Every entry in this file is a machine-learned estimate of what the listed functional would return, not a calculated or measured result. Some random noise has been added.

The ML-predicted DFT-HSE06 value of the binding energy (positive if they attract) (between neutral defects) for the (C_Si–Zn_Si) defect complex in zinc-blende Si₀.₅Ge₀.₅ (F4̄3m, #216, an ordered alloy) is about -0.1 eV.
The binding energy of the complex (> 0 is attractive) for neutral pair from neutral constituents for a defect pair of a Sc-on-Ge substitution and a Zr-on-Si substitution (ScGe–ZrSi) in zinc-blende Si$_{0.5}$Ge$_{0.5}$ (long-range-ordered alloy), according to ML-predicted DFT-HSE06, is 2.0 eV.
For reference, the ML-predicted DFT-HSE06 E<sub>b</sub> (neutral defects, positive = bound) for Se<sub>Si</sub>-W<sub>Si</sub> in Si-I is about 1.7 eV.
For a complex of substitutional indium and substitutional gallium (In_Ge–Ga_Ge) in diamond-cubic Ge, the binding energy Eb (neutral pair from neutral constituents, energy cost of separating the pair) at the ML-predicted DFT-HSE06 level of theory is 0.08 eV.
We consider an extra Mo atom between lattice sites held at a vacancy decorated with four As on adjacent substitutional sites in α-germanium, for which the ML-predicted DFT-HSE06 sequential binding energy (energy with which the preformed neutral cluster holds one further neutral interstitial) is 2.0 eV.
The ML-predicted DFT-HSE06 number for the sequential binding energy (energy with which the preformed neutral cluster holds one further neutral interstitial) of the C_i defect bound to a single S4V defect in elemental silicon-I is about 0.7 eV.
